Approximate values: calculated results with some random noise added.

Question: For In0.125Al0.625Ga0.25N/InGaN (25% In) on a (0001) GaN substrate (remark: this method failed a lab check: barrier for holes), what is the valence band offset Ev(first layer) − Ev(second layer) in approximate HSE06 + SOC? Answer: about -0.65 eV.
This section concerns vacancy-mediated Ta diffusion on the Hf sublattice in monoclinic hafnium oxide (charge state -3), whose ΔEm ([0 0 1] direction) in approximate DFT (r2SCAN) is about 3.09 eV.
The table lists the approximate hybrid DFT (HSE06) (+2/+1) defect level above the top of the valence band for the Ga–Mg complex (Ga_Hf–Mg_Hf) in ordered Hf0.5Zr0.5O2 (Pc, an ordered alloy) (remark: the host may rearrange around Ga_Hf–Mg_Hf(+2); the host may rearrange around Ga_Hf–Mg_Hf(+1)) as about 0.88 eV.
With exchange and correlation described by approximate r²SCAN+rVV10, the work of separation for P21/c Pb2O3(100) on P-43m Cu3VSe4(110) is about 0.47 J/m^2.
The approximate hybrid DFT (HSE06) result for the migration energy (Em) for three-dimensional transport of H migration by the interstitial mechanism in SiGe (F-43m, ordered zinc-blende, charge -1) is about 0.90 eV.
